Estimates from a network trained on simulations.

Na5Eu4Ge4O16F (R3m); ML-r2SCAN; G: 40.7 GPa
Hf6PdGa2 (P-62m); ML-r2SCAN; G: 66 GPa
RbAlAs2O7 (Cmm2); ML-r2SCAN; G: 47.2 GPa
Ba3SrB24 (P4/mmm); ML-r2SCAN; G: 126 GPa
Ti5In2Si2 (Cmce); ML-r2SCAN; G: 57 GPa
Ti2SnSe6 (P-31m); ML-r2SCAN+rVV10; G: 19.7 GPa
Ge2Mo7W2O19 (R3); ML-r2SCAN+U; G: 39.3 GPa
KTlAg4Sb2S6 (P-1); ML-r2SCAN; G: 10.2 GPa
Sc6Sb6Pt2Rh15 (C2/m); ML-r2SCAN; G: 67 GPa
ZnNi2Co3 (P4/mmm); ML-r2SCAN+rVV10; G: 93 GPa
Zr20Si3Ge9P4 (C2); ML-r2SCAN; G: 85 GPa
Mg12H3I2N6Cl (P1); ML-r2SCAN; G: 29.2 GPa